Formula  Symmetry  Case  Theory  Remark  Result
non-crystalline 54.4SiO2-24.4MgO-11.1Sc2O3-10TiO2 (mol%)  -  -  an ML model of a learned potential  -  ρ 2.79 g cm⁻³
In0.5Al0.5As/AlP0.125Sb0.875 on GaSb(001)  -  -  ML-HSE06 + spin-orbit coupling  this method failed a lab check  Ev(first layer) - Ev(second layer) -0.24 eV
monoclinic C11Li9F2PO3  P21  -  ML-r²SCAN+rVV10  -  electron effective mass 2.30 mₑ
trigonal KLiThF6  P-3  -  ML-r2SCAN meta-GGA  -  compression modulus 53 GPa
tetragonal NiGa5Sb  P4/mmm  -  ML-r2SCAN meta-GGA  -  predicted bandgap 0.00 eV
monoclinic Cu3PSe3S  Cm  S interstitial (S_{i}), growth conditions most conducive to defect formation  ML-r²SCAN with HSE06 band edges  further charges may be stable  ΔHf (EF = E_VBM + Eg/2) 2.26 eV
Ag2BiInS4  Pmn21  -  ML-r²SCAN+rVV10  -  hole effective mass mp* 0.94 mₑ
LaAl0.75Ga0.25O3–K0.5Ag0.5NbO3 heterointerface, pseudomorphic on NdGaO3(001)  -  -  an ML model of a dielectric-dependent hybrid + spin-orbit coupling  this method failed a lab check  Ev(first layer) - Ev(second layer) -0.63 eV
Ni(111) on Mo-ended MoC(0001) (tungsten carbide structure)  -  -  ML-r²SCAN+rVV10  this method failed a lab check  work of separation (WoS) 5.02 J m⁻²
orthorhombic Y5Al5Pt8Au12  Cmmm  -  ML-r2SCAN meta-GGA  -  compression modulus 146 GPa
RbTbSe2  R-3m  interstitial Rb  ML-r²SCAN+rVV10 with HSE06 band edges  further charges may be stable; 4f levels left out  charge-state transition level (+/0) referenced to the VBM 2.65 eV
crystalline V3WN4 on a HfO2 substrate, with 2 O/nm² at the interface  -  -  ML-r2SCAN meta-GGA  a learned potential made the glass  unrelaxed work of separation 3.07 J m⁻²
In0.25Al0.75P/Al0.5Ga0.5As on GaAs(001)  -  -  ML-HSE06 + spin-orbit coupling  this method failed a lab check  Ec(second layer) - Ec(first layer) 0.46 eV
rhombohedral MgZnMnTi3O8  R3m  -  ML-r2SCAN meta-GGA  without LO-TO splitting  maximum zone-center phonon frequency (no LO-TO splitting) 672 cm-1
tetragonal PuYN  I41md  -  ML-r²SCAN, quasi-harmonic to first order  -  r2SCAN-calculated average linear thermal expansivity at T = 300 K 7.6 ppm/K
Rb4V2Se7  C2/m  -  ML-r²SCAN+rVV10  -  predicted bandgap 0.94 eV